Surrogate-model predictions

Formula & Symmetry & System & Functional & Result \\
\hline
monoclinic HfO$_2$ & - & Ba–Mn complex (Ba$_{\mathrm{Hf}}$–Mn$_{\mathrm{i}}$) & ML-HSE06 & binding energy (Ba$_{\mathrm{Hf}}$′′ + Mn$_{\mathrm{i}}$′ -> (Ba$_{\mathrm{Hf}}$-Mn$_{\mathrm{i}}$)′′′, positive = bound) -0.07 eV \\
Si & - & Ag–Pt complex (Ag$_{\mathrm{Si}}$–Pt$_{\mathrm{Si}}$) & ML-predicted HSE06 & binding energy (neutral pair from neutral constituents, positive = bound) 1.54 eV \\
3C-SiC & No. 216 & Li–S complex (Li$_{\mathrm{C}}$–S$_{\mathrm{C}}$) & ML-predicted HSE06 & binding energy (Fermi level at the conduction band minimum, positive = bound) 1.43 eV \\
C & No. 227 & Bi–Na complex (Bi$_{\mathrm{C}}$–Na$_{\mathrm{i}}$) & surrogate HSE06 & binding energy (Fermi level at the valence band maximum, positive = bound) -0.81 eV \\
CdTe (cadmium telluride) & - & Al–Ge complex (Al$_{\mathrm{Cd}}$–Ge$_{\mathrm{Cd}}$) & ML-estimated HSE06 & binding energy (neutral pair from neutral constituents, positive = bound) 0.18 eV \\
GaN (gallium nitride) & - & P–Y complex (P$_{\mathrm{N}}$–Y$_{\mathrm{Ga}}$) & surrogate HSE06 & binding energy (neutral pair from neutral constituents, positive = bound) -0.44 eV \\
GaAs (gallium arsenide) & - & Mg–Cu complex (Mg$_{\mathrm{Ga}}$–Cu$_{\mathrm{i}}$) & ML-estimated HSE06 & binding energy (neutral pair from neutral constituents, positive = bound) 1.85 eV \\
beta-Ga2O3 & C2/m & C on Ga's site next to a vacancy of Ga & ML-estimated HSE06 & binding energy (C$_{\mathrm{Ga}}^{•}$ + V$_{\mathrm{Ga}}$′ -> (C$_{\mathrm{Ga}}$-V$_{\mathrm{Ga}}$)$^{×}$, positive = bound) 1.33 eV \\
AlN (aluminum nitride) & - & B–Al complex (B$_{\mathrm{Al}}$–Al$_{\mathrm{i}}$) & ML-HSE06 & binding energy (neutral pair from neutral constituents, positive = bound) 2.57 eV \\
cassiterite (SnO$_2$) & - & Ge–Si complex (Ge$_{\mathrm{Sn}}$–Si$_{\mathrm{O}}$) & estimated HSE06 & binding energy (Fermi level at the valence band maximum, positive = bound) 0.9 eV \\
alpha-Al2O3 & R-3c & C on Al's site next to Sc on Al's site & ML-HSE06 & binding energy (Fermi level in the middle of the gap, positive = bound) 0.57 eV \\
InGaZnO$_4$ (indium gallium zinc oxide) & No. 10 & Cd–Sn complex (Cd$_{\mathrm{Ga}}$–Sn$_{\mathrm{Ga}}$), compositionally ordered alloy & ML-estimated HSE06 & binding energy (Cd$_{\mathrm{Ga}}$′ + Sn$_{\mathrm{Ga}}^{•}$ -> (Cd$_{\mathrm{Ga}}$-Sn$_{\mathrm{Ga}}$)$^{×}$, positive = bound) 0.43 eV \\
α-quartz SiO2 & P3221 & interstitial Cr next to interstitial F & ML-HSE06 & binding energy (Cr$_{\mathrm{i}}^{•}$ + F$_{\mathrm{i}}$′ -> (Cr$_{\mathrm{i}}$-F$_{\mathrm{i}}$)$^{×}$, positive = bound) 1.58 eV \\
monoclinic ZrO2 & P21/c & Mn on Zr's site next to interstitial F & surrogate HSE06 & binding energy (Mn$_{\mathrm{Zr}}^{•}$ + F$_{\mathrm{i}}^{×}$ -> (Mn$_{\mathrm{Zr}}$-F$_{\mathrm{i}}$)$^{•}$, positive = bound) 0.44 eV \\
HfZrO$_4$ (hafnium zirconium oxide) & No. 7 & La–Hf complex (La$_{\mathrm{Zr}}$–Hf$_{\mathrm{i}}$), compositionally ordered alloy & ML-HSE06 & binding energy (La$_{\mathrm{Zr}}$′ + Hf$_{\mathrm{i}}^{×}$ -> (La$_{\mathrm{Zr}}$-Hf$_{\mathrm{i}}$)′, positive = bound) 0.49 eV \\
MgO & Fm-3m & Y on Mg's site next to interstitial Li & ML-HSE06 & binding energy (Y$_{\mathrm{Mg}}^{×}$ + Li$_{\mathrm{i}}^{•}$ -> (Y$_{\mathrm{Mg}}$-Li$_{\mathrm{i}}$)$^{•}$, positive = bound) 0.08 eV \\
c-BN & - & Be–Li complex (Be$_{\mathrm{B}}$–Li$_{\mathrm{B}}$) & estimated HSE06 & binding energy (Fermi level at the conduction band minimum, positive = bound) -1.91 eV \\